Estimated by a model fitted to DFT

With ML-predicted r2SCAN+rVV10, we obtain for Ga(010) on Pt-ended PtCoO2(0001) (delafossite structure) (remark: this method has passed no lab check, and failed one on pairs that react) a work of separation W_sep of 4.54 J/m^2.
With ML-predicted r2SCAN+rVV10, we obtain for cubic ScS (100)/orthorhombic AlGaN2 (100) [wurtzite (11-20)] (remark: this method failed a lab check: work of separation) a work of separation W_sep of 2.44 J/m^2.
Calculations on orthorhombic BiTi8O7 (010)/α-Pt2Si (100) with ML-predicted r2SCAN+rVV10 yield a work of separation W_sep of 2.6 J/m^2.
Calculations on Fm-3m AgCl(110) on F-43m ScNiBi(110) with ML-predicted r2SCAN+rVV10 yield a work of separation W_sep of 1.46 J/m^2.
Calculations on the NaF (110) (rock salt structure)/Ag (001) interface with ML-predicted r2SCAN+rVV10 (remark: this method failed a lab check: a work of adhesion's change between two substrates) yield a work of separation W_sep of 0.49 J/m^2.
With ML-predicted r2SCAN+rVV10, we obtain for rhombohedral CsICl2 (01-12)/monoclinic TiS3 (001) a work of separation W_sep of 0.17 J/m^2.
Calculations on hexagonal Tc (10-10)/hexagonal ZnO (10-10) with ML-predicted r2SCAN+rVV10 (remark: this method failed a lab check: work of separation) yield a work of separation W_sep of 2.23 J/m^2.
With ML-predicted r2SCAN+rVV10, we obtain for fcc Cu (100)/tetragonal Ta2Si (211) a work of separation W_sep of 3.86 J/m^2.
With ML-predicted r2SCAN+rVV10, we obtain for Fm-3m Rh(110) on Pm-3m SrTiO3(110) (remark: this method failed a lab check: work of separation) a work of separation W_sep of 1.66 J/m^2.
With ML-predicted r2SCAN+rVV10, we obtain for L21 Co2FeAl (111)/trigonal BaMg2As2 (0001) (remark: this method failed a lab check: work of separation) a work of separation W_sep of 1.81 J/m^2.
With ML-predicted r2SCAN+rVV10, we obtain for orthorhombic Ir2Si (001)/cubic KZnF3 (100) (remark: this method failed a lab check: work of separation) a work of separation W_sep of 0.82 J/m^2.
With ML-predicted r2SCAN+rVV10, we obtain for cubic Cu3Au (111)/hexagonal LaBr3 (10-10) (remark: this method failed a lab check: work of separation) a work of separation W_sep of 0.44 J/m^2.